monoclinic Si2AlGe6 (C2/m, #12); ML-r2SCAN; plasma frequency 2.5 eV
rhombohedral Tl2PbSe2O8 (R-3m, #166); ML-r²SCAN+rVV10; bulk elastic modulus 51 GPa